Estimates for ideal, clean interfaces

I4/m Nb4N5(100) deposited on Fm-3m LaS(100) by estimated r2SCAN+rVV10 → work of separation 1.87 J/m²
I4/mcm Fe2B(001) deposited on I4/mmm SrO2(001) by estimated r2SCAN+rVV10 (remark: this method failed a lab check: work of separation) → work of separation 4.28 J/m²
Cmcm CaAg(111) deposited on Pmmn RuB2(100) by estimated r2SCAN+rVV10 → work of separation 2.47 J/m²
P-6m2 MoP(10-10) on Fm-3m PbS(110) by estimated r2SCAN+rVV10 (remark: this method failed a lab check: work of separation) → work of separation 0.84 J/m²
R-3m Bi(01-12) deposited on Pnnm FeP2(010) by estimated r2SCAN+rVV10 (remark: this method failed a lab check: work of separation) → work of separation 1.15 J/m²
Pb(001) deposited on rock salt-type KCl(110) by estimated r2SCAN+rVV10 (remark: this method failed a lab check: a work of adhesion's change between two substrates) → work of separation 0.28 J/m²
Pm-3m LaPd3(111) on Pnma Pt2Ge3(100) by estimated r2SCAN+rVV10 → work of separation 2.63 J/m²
P212121 As2O5(100) deposited on F-43m TiPtGe(100) by estimated r2SCAN+rVV10 → work of separation 2.95 J/m²
P6/mmm NbB2(10-11) deposited on Fm-3m PbSe(110) by estimated r2SCAN+rVV10 (remark: this method failed a lab check: work of separation) → work of separation 1.14 J/m²
Fd-3m MgAl2O4(110) on Fd-3m Co3O4(110) by estimated r2SCAN+rVV10 → work of separation 3.18 J/m²
Pm-3m SrHg(110) deposited on R-3c Ga2O3(01-12) by estimated r2SCAN+rVV10 (remark: this method failed a lab check: work of separation) → work of separation 1.67 J/m²
F-43m CdS(110) deposited on P63/mmc InSe(0001) by estimated r2SCAN+rVV10 → work of separation 0.22 J/m²
P4/mmm BaNb4O6(100) on Fm-3m ScSb(100) by estimated r2SCAN+rVV10 → work of separation 2.41 J/m²
Pm-3m SrHg(110) deposited on I41/amd Mo2N(001) by estimated r2SCAN+rVV10 → work of separation 1.85 J/m²
P21/c SrBiO3(010) deposited on Pm-3m Mg3NF3(100) by estimated r2SCAN+rVV10 → work of separation 1 J/m²
P63mc BeO(0001)A deposited on R-3m Ba2PCl(01-12) by estimated r2SCAN+rVV10 → work of separation 0.69 J/m²